Compound, Space group, Functional, Largest principal plasma frequency [eV]
CeNd3Sn4Ge12W4, No. 119, ML-r2SCAN, 2.39